Estimated by a model fitted to DFT

crystal  space group  case  functional  remark  result
diamond cubic Si  -  As substituting for Si next to a Fe atom at an interstitial site  surrogate HSE06  shallow levels aren't counted  +2/+1 level relative to the VBM 0.29 eV
monoclinic HfO2  P21/c  B replacing a Hf atom paired with K on the Hf site  estimated HSE06  shallow levels aren't counted  transition level above valence band (+1/0) 0.61 eV
hexagonal La2O3  -  nearest-neighbour pair of the H_i defect and Zn on the La sublattice  ML-predicted HSE06  -  neutral binding energy 4.88 eV
3C-SiC  F-43m  nitrogen in place of one silicon atom next to substitutional yttrium on the silicon sublattice  ML-predicted HSE06  shallow levels aren't counted  +1/0 charge-state transition energy above the VBM 0.39 eV
rock-salt MgO  -  Zn_Mg-V_O complex  ML-estimated HSE06  shallow levels aren't counted  thermodynamic charge transition level (+1/0) from the valence band 3.45 eV
ZrO2  -  Sb atom at an interstitial site in charge state +3, monoclinic  estimated r2SCAN  -  migration enthalpy 2.37 eV
HfSiO4  I41/amd  Si on Hf's site next to interstitial C  ML-estimated HSE06  -  binding energy for Si_Hf(0) + C_i(+1) → Si_Hf–C_i(+1) 2.77 eV
α-quartz SiO2  -  chromium atom at an interstitial site beside substitutional nitrogen on the oxygen sublattice  estimated HSE06  shallow levels aren't counted  0/-1 transition level relative to the CBM (downward) 1.46 eV
corundum (Al2O3)  -  La_Al-Sr_Al complex  estimated HSE06  shallow levels aren't counted  location of ε(+3/+2) above the valence band edge 0.1 eV
rutile GeO2  P42/mnm  As on Ge's site next to La on Ge's site  ML-HSE06  -  binding energy for As_Ge(+1) + La_Ge(+1) → As_Ge–La_Ge(+2) 0.18 eV
cubic diamond (C)  -  H_i interstitial beside an extra, interstitial F atom  estimated HSE06  -  complex binding energy with E_F at mid-gap 1.52 eV
fluorite CaF2  -  substitutional Y on the Ca sublattice paired with a Ni interstitial  ML-estimated HSE06  shallow levels aren't counted  -1/-2 ionization level above the VBM 9.3 eV
zinc-blende BAs  -  Al_B-Br_As pair  ML-estimated HSE06  -  binding energy associated with Al_B(0) + Br_As(+2) → Al_B–Br_As(+2) 0.32 eV
zinc-blende GaAs  -  interstitial Ag atom in charge state +2  surrogate HSE06  -  migration barrier 0.53 eV
bixbyite Y2O3  -  Si interstitial [+2]  estimated r2SCAN  -  kinetic barrier to long-range diffusion 1.72 eV
rutile SnO2  -  Li at an interstitial site directly beside the Ca-on-Sn substitution  estimated HSE06  shallow levels aren't counted  transition level for +1/0 relative to the VBM 0.56 eV
wurtzite AlN  P63mc  Cd on Al's site next to Zr on Al's site  estimated HSE06  shallow levels aren't counted  CBM-referenced depth of ε(+1/0) 5.16 eV
monoclinic Ga2O3  -  Mo_Ga-Zn_Ga complex  ML-estimated HSE06  shallow levels aren't counted  ε(+2/+1) referenced to the valence band edge 1.75 eV
wurtzite ZnO  P63mc  As_O substitutional defect as a nearest neighbour of one Na atom in place of a host Zn atom  ML-estimated HSE06  -  binding energy (positive if they attract) (As_O(-1) + Na_Zn(-1) → As_O–Na_Zn(-2)) -0.8 eV
zinc-blende GaP  F-43m  Li_i defect in the first coordination shell of Si occupying one Ga site  ML-estimated HSE06  -  association energy for Si_Ga(+1) + Li_i(+1) + 2 e⁻ → Si_Ga–Li_i(0) -0.18 eV
wurtzite GaN  P63mc  nearest-neighbour pair of Ca substituting for Ga and substitutional Cu on the Ga site  surrogate HSE06  shallow levels aren't counted  energy of the -2/-3 transition above the valence band top 2.38 eV
Hf0.5Zr0.5O2 in hafnia's polar orthorhombic form, with Hf and Zr in alternate (001) planes  -  boron replacing a hafnium atom next to barium in place of one zirconium atom  ML-HSE06  shallow levels aren't counted  transition level above valence band (-1/-3) 2.14 eV
cubic BN  -  nearest-neighbor pair of P in place of one N atom and Mo in place of one B atom  ML-estimated HSE06  -  binding energy for all-neutral constituents 0.53 eV
bulk 2H-WS2  -  complex of molybdenum substituting for tungsten and an extra, interstitial manganese atom  estimated HSE06  -  equilibrium binding energy at mid-gap 0.05 eV
β-Si3N4  -  Li on Si's site next to interstitial O  estimated HSE06  shallow levels aren't counted  transition level for -2/-3 relative to the VBM 2.79 eV
litharge-type SnO  -  nearest-neighbour configuration of S at a site normally held by O and a single Ti atom replacing Sn  ML-estimated HSE06  -  equilibrium binding energy at the conduction band's bottom 0.03 eV
wurtzite BeO  -  F on O's site next to interstitial Na  ML-HSE06  -  binding energy (positive if they attract) (between neutral defects) 3.22 eV
ZnTe  F-43m  C migration by the vacancy mechanism, zinc-blende, on Zn's site, paired with a vacancy of Zn, charge 0  ML-estimated HSE06  -  energy barrier for diffusion (excluding formation) 2.37 eV
zinc-blende InP  -  W substituting In and migrating via a In vacancy [0]  ML-estimated HSE06  -  migration barrier 2.21 eV
SiGe, ordered as zinc blende (the real alloy is random)  -  Hf-on-Si substitution and Al at a site normally held by Si side by side  ML-HSE06  -  binding energy when E_F lies at mid-gap 0.02 eV
rutile TiO2  -  F_O-P_Ti pair  ML-HSE06  -  binding energy, neutral complex from neutral partners 0.27 eV
Sc2O3  Ia-3  Sc-site Hf with an adjacent Sc vacancy, q = -2, bixbyite  ML-estimated HSE06  -  long-range migration barrier 3.17 eV